A fitted model's guesses for known or invented materials:

When Cu1 Li1 P2 Sr2 (No. 187) is calculated with ML-r2SCAN+rVV10, the hole mass is 0.3 m_e.
We ran ML-r2SCAN+U on Ce2 Cr1 O6 Sc1 (No. 2) and found that its hole mass is 27 m_e.
When Mg2 O35 Pr2 Ta12 (No. 164) is calculated with ML-r2SCAN meta-GGA, the hole mass is 4 m_e.
We ran ML-r2SCAN+rVV10, without spin-orbit coupling, averaged at 300 K, over all directions on CsSmHgTe3 (P6322) and found that its mean hole mass is 0.6 mₑ.